P3121 Se(10-10) on F-43m GaN(110) was studied in ML-r2SCAN+rVV10, where its minimum distance across the interface d_min equals 2.02 Å.
Ba3 Cu3 F22 Fe2 Pb1 [No. 124] was studied in ML-r2SCAN+U, where its maximum local magnetic moment equals 4.1 Bohr magnetons.